Rough figures, taken from calculations and perturbed at random

{"formula": "sapphire (alumina)", "case": "defect pair of aluminum-site zirconium and oxygen-site carbon (ZrAl–CO)", "xc": "approximate HSE", "remark": "C_O–Zr_Al(-3) has rearranged away from the named sites; the host may rearrange around C_O–Zr_Al(-3)", "binding energy (positive if they attract) (C_O(-2) + Zr_Al(-1) → C_O–Zr_Al(-3)) [eV]": 0.16}
{"formula": "4H-SiC", "sg": "P63mc", "case": "Cl on C's site next to interstitial C", "xc": "approximate HSE", "remark": "Cl_C–C_i(-1) has rearranged away from the named sites", "binding energy (positive if they attract) (Cl_C(0) + C_i(-1) → Cl_C–C_i(-1)) [eV]": 3.68}
{"formula": "beta-gallium oxide", "sg": "C2/m", "case": "defect pair of oxygen-site fluorine and oxygen-site carbon (FO–CO)", "xc": "approximate HSE", "binding energy (positive if they attract) (Fermi level at the conduction band's bottom) [eV]": 1.32}
{"formula": "baddeleyite-type hafnium oxide", "case": "defect pair of a hafnium vacancy defect and hafnium-site silicon (VHf–SiHf)", "xc": "approximate HSE", "remark": "Si_Hf–v_Hf can rearrange into a lower defect", "binding energy (positive if they attract) (Si_Hf(0) + v_Hf(-3) → Si_Hf–v_Hf(-3)) [eV]": 2.42}
{"formula": "aluminum nitride (AlN)", "case": "defect pair of aluminum-site zirconium and nitrogen-site sulfur (ZrAl–SN)", "xc": "approximate HSE", "binding energy (positive if they attract) (between neutral defects) [eV]": 1.44}